formula; symmetry; theory; result
ZnAl₆Mg₁₀Y₃; I4/mmm; ML-r2SCAN meta-GGA; plasma frequency 3.3 eV
Zn₂Ca₃Rh₂; Cmmm; ML-r2SCAN meta-GGA; plasma frequency 3.8 eV
Co₂Ti₂YGdB₄; P4/mmm; ML-r2SCAN, from the Fermi surface; mean plasma frequency 3.0 eV
Nb₂Sr₃As₄; P2₁/c; ML-r2SCAN meta-GGA; plasma frequency 1.2 eV
Ga₂Cu₂Y₂La; R3̄m; ML-r2SCAN meta-GGA; plasma frequency 2.7 eV
InIrCoY; P2₁/m; ML-r2SCAN meta-GGA; plasma frequency 2.5 eV
Y3Nb3Co10Sn3Pt; Pm; ML-r2SCAN meta-GGA; plasma frequency 1.5 eV
AlPdTi₂; Pbcn; ML-r2SCAN meta-GGA; plasma frequency 2.8 eV
Sn₁₂Ni₁₁Mg₇Y₄Ca₆; P4̄m2; ML-r2SCAN meta-GGA; plasma frequency 3.0 eV
Al₇MgIn₂; P4̄m2; ML-r2SCAN meta-GGA; plasma frequency 8.0 eV
RhTiNb₂; Ama2; ML-r2SCAN meta-GGA; plasma frequency 3.8 eV
BaSrMg4Mn8Al2; P-62m; ML-r2SCAN meta-GGA; plasma frequency 2.1 eV
Y₆NTe₂; C2/m; ML-r2SCAN meta-GGA; plasma frequency 2.1 eV
V6GaSn; Amm2; ML-r2SCAN meta-GGA; plasma energy in r2SCAN 1.9 eV
SnRu₃Ta₂; P4/mmm; ML-r2SCAN meta-GGA; plasma frequency 4.0 eV
ZnRh₃Ti₂; P4/mmm; ML-r2SCAN meta-GGA; plasma frequency 3.7 eV
Fe7Pt3; C2/m; ML-r2SCAN meta-GGA; plasma frequency 5.3 eV
FeZn₂ZrC; P4/mmm; ML-r2SCAN meta-GGA; plasma frequency 2.4 eV
Al₂La; I4₁/amd; ML-r2SCAN meta-GGA; plasma frequency 3.2 eV
NiS2F2; P-1; ML-r2SCAN+rVV10; plasma frequency 2.2 eV
Ca2Mg3Sr; Fmmm; ML-r2SCAN meta-GGA; plasma frequency 4.3 eV
W2NiPt3; C2/m; ML-r2SCAN meta-GGA; plasma frequency 3.8 eV
Sc3Pd2PtIn3; P-62m; ML-r2SCAN meta-GGA; plasma frequency 3.5 eV
Pu₄CrS₈; F4̄3m; ML-r2SCAN meta-GGA; plasma frequency 0.6 eV
Sc2Sn3Ge3BiAs7; Amm2; ML-r2SCAN+rVV10; plasma frequency 3.2 eV
Rh₂Ni₂₅Ti₃; C2/m; ML-r2SCAN, from the Fermi surface; mean plasma frequency 3.1 eV
Ga₅Cu₃Mn₈; P4̄3m; ML-r2SCAN meta-GGA; plasma frequency 3.0 eV
Mn2Au9Ga; I-42m; ML-r2SCAN meta-GGA; plasma frequency 4.9 eV
Be₄Pt₅Mg; P4/mmm; ML-r2SCAN, from the Fermi surface; mean plasma frequency 6.6 eV
Ga₂Fe₄Co₂C; P4/mmm; ML-r2SCAN meta-GGA; plasma frequency 3.1 eV
AlNi₆Si; P6̄m2; ML-r2SCAN meta-GGA; plasma frequency 3.0 eV
Ga₄Sr₃; Immm; ML-r2SCAN meta-GGA; plasma frequency 2.8 eV